# Neural-network predictions for known or invented materials (not calculations)

With ML-r²SCAN+rVV10 shifted to the HSE06 gap, we obtain for LaYNI3 in P1, triclinic a real part of the complex refractive index at 589 nm of 2.36.
With ML-r²SCAN+rVV10 shifted to the HSE06 gap, we obtain for Ru12H9BrCl2N2O4 in P-1 a real part of the complex refractive index at 589 nm of 3.61.
With ML-r²SCAN shifted to the HSE06 gap, we obtain for CdMnGa4Te8 in P-4, tetragonal a real part of the complex refractive index at 589 nm of 3.40.
Calculations on LaMg4In3Mo4O16 in Imma, orthorhombic with ML-r²SCAN+U shifted to the HSE06 gap yield a real part of the complex refractive index at 589 nm of 2.23.
Calculations on P10H16BrN3 in Cc, monoclinic with ML-r²SCAN+rVV10 shifted to the HSE06 gap yield a real part of the complex refractive index at 589 nm of 2.03.
With ML-r²SCAN+rVV10 shifted to the HSE06 gap, we obtain for HfHg3TeSCl6 in P2_1/c, monoclinic a real part of the complex refractive index at 589 nm of 2.32.
Calculations on C10H10N4O2S2 in P-1, triclinic with ML-r²SCAN+rVV10 shifted to the HSE06 gap yield a real part of the complex refractive index at 589 nm of 1.90.
Calculations on Cs3WBr2F6 in C2/m with ML-r²SCAN+U shifted to the HSE06 gap yield a real part of the complex refractive index at 589 nm of 1.66.
With ML-r²SCAN+U+rVV10 shifted to the HSE06 gap, we obtain for VSb2F8 in C2/c a real part of the complex refractive index at 589 nm of 1.69.
Calculations on Ag4BiF7 in C2/m, monoclinic with ML-r²SCAN+rVV10 shifted to the HSE06 gap yield a real part of the complex refractive index at 589 nm of 1.89.
Calculations on MgZnNiMnTi4O12 in P1, triclinic with ML-r²SCAN+U shifted to the HSE06 gap yield a real part of the complex refractive index at 589 nm of 2.26.
Calculations on AgZnCuF6 in C2/c with ML-r²SCAN+U shifted to the HSE06 gap yield a real part of the complex refractive index at 589 nm of 2.16.
Calculations on Cs6CdS4 in P6_3mc, hexagonal with ML-r²SCAN+rVV10 shifted to the HSE06 gap yield a real part of the complex refractive index at 589 nm of 2.06.
With ML-r²SCAN shifted to the HSE06 gap with spin–orbit coupling, we obtain for Bi14MoO24 in P1, triclinic a real part of the complex refractive index at 589 nm of 2.39.
With ML-r²SCAN+rVV10 shifted to the HSE06 gap, we obtain for C2H6N4O in P2_1/c, monoclinic a real part of the complex refractive index at 589 nm of 1.66.
With ML-r²SCAN shifted to the HSE06 gap, we obtain for BaRaNa2TeO6 in R-3m, rhombohedral a real part of the complex refractive index at 589 nm of 1.84.